Machine-learning estimates, not calculations

[surrogate r²SCAN+rVV10] hexagonal NiSb(0001)/fcc Pb(110) interface: work of separation = 2.28 J m⁻²
[surrogate r²SCAN+rVV10] hexagonal Ti5Si3(10-11)/rhombohedral Ge4As2Te7(0001) interface (remark: this method failed a lab check: work of separation): work of separation = 1.9 J m⁻²
[surrogate r²SCAN+rVV10] tetragonal YB4(001)/hexagonal Sr(10-10) interface: work of separation = 3.35 J m⁻²
[surrogate r²SCAN+rVV10] cubic Nb3Sn(110)/monoclinic Cu2SiS3(010) interface (remark: this method failed a lab check: work of separation): work of separation = 3.5 J m⁻²
[surrogate r²SCAN+rVV10] rhombohedral CuAlO2(11-20)/hexagonal MoS2(0001) interface: work of separation = 0.52 J m⁻²
[surrogate r²SCAN+rVV10] F-43m GaN(110) on P3121 GeO2(10-10): work of separation = 1.84 J m⁻²
[surrogate r²SCAN+rVV10] Pm-3m SrZrO3(110) on I-42d AgAlSe2(101): work of separation = 1.13 J m⁻²
[surrogate r²SCAN+rVV10] hexagonal LaZn5(11-21)/tetragonal Y2Ge2O7(001) interface (remark: this method failed a lab check: work of separation): work of separation = 1.29 J m⁻²
[surrogate r²SCAN+rVV10] trigonal Ta2C(01-11)/orthorhombic TiSi(110) interface: work of separation = 3.15 J m⁻²
[surrogate r²SCAN+rVV10] fcc Pt(111)/orthorhombic NiSi(111) interface: work of separation = 4.57 J m⁻²
[surrogate r²SCAN+rVV10] α2-Ti3Al(10-10)/hexagonal SrAgP(10-12) interface (remark: this method failed a lab check: work of separation): work of separation = 2.57 J m⁻²
[surrogate r²SCAN+rVV10] bcc Ta(110)/rhombohedral CaCN2(11-20) interface (remark: this method failed a lab check: work of separation): work of separation = 1.24 J m⁻²
[surrogate r²SCAN+rVV10] cubic HoTl(110)/orthorhombic Cu3Sn(100) interface: work of separation = 2.09 J m⁻²
[surrogate r²SCAN+rVV10] CsCl-type LiTl(110)/zinc-blende ZnTe(100) interface (remark: this method failed a lab check: work of separation): work of separation = 0.78 J m⁻²
[surrogate r²SCAN+rVV10] tetragonal BaS3(101)/rhombohedral Sr2NI(0001) interface: work of separation = 0.31 J m⁻²
[surrogate r²SCAN+rVV10] P4/mbm V3B2(100) on P2/c LuTaO4(010) (remark: this method failed a lab check: work of separation): work of separation = 1.52 J m⁻²